Output of a DFT surrogate for real and hypothetical materials:

ML-r2SCAN+U gives HoNiScO₄ (#15) a hole mass of 2.3 m_e.
ML-r2SCAN meta-GGA predicts that ScCoCuSiAgSe₆ (#74) has a hole mass of 0.9 m_e.
ML-r2SCAN+U+rVV10 predicts that C₂H₁₂Fe₂Sb₂O₁₀As₂ (#14) has a hole mass of 22 m_e.
ML-r2SCAN+rVV10 predicts that Cs₂KSr₃AuBr₁₀ (#12) has a hole mass of 8 m_e.